At the ML-r2SCAN+rVV10 with HSE06 band edges level, ML PdSe₂ contacted by Ta₂Se (remark: this method failed a lab check) shows an electron barrier of 0.6 eV.
At the ML-r2SCAN+rVV10 with HSE06 band edges level, P42/mnm SnO2(110) on P4/nmm PrSF(001) (remark: 4f levels left out) shows a valence offset (film less substrate) of -1.6 eV.
At the ML-DFT-r2SCAN level, the CdHf₃Se₆(110) surface (#71) shows a surface energy of 0.3 J/m2.
According to ML-DFT-HSE06, a germanium-on-phosphorus substitution in Ba₃P₁₄ (#14) (remark: further charges may be stable) has a transition level above valence band (0/-1) of 0.7 eV.
At the ML model of a dielectric-dependent hybrid + SOC level, the LaSc₀.₂₅Al₀.₇₅O₃/LaAlO₃ heterojunction (substrate: SrTiO₃(001)) (remark: this method failed a lab check) shows an electron barrier from the first layer into the second of -0.6 eV.
According to ML-r2SCAN+rVV10, the Rh₄Zr₅(001) surface (#12) has a surface energy of 2.0 J/m2.
According to ML-r2SCAN+U, Al₄B₄MgO₁₆V₃ (#11) has a shear modulus of 116 GPa.
According to ML-DD-RSH-CAM, an iron-on-cadmium substitution in CdCu₂GeSe₄ (#121) (remark: further charges may be stable) has a transition level above valence band (+1/0) of 0.5 eV.
At the ML-r2SCAN+U level, Fe₃Pb₂F₁₂·12H₂O (#2) shows an energy of formation of -1.6 eV/atom.
At the ML-RPBE level, the MgNi₂Rh₄(10-14) surface (#166) shows an adsorption energy of O by RPBE of 0.0 eV.
According to ML-r2SCAN with HSE06's shift, amorphous Sb43Si9Ge13Te35 (remark: a learned potential made the glass; this method failed a lab check) has an estimated Tauc gap of 0.4 eV.
According to ML-DFT-r2SCAN, the (116) surface of La3AlO6 (I41md) has an ionization energy of 5.2 eV.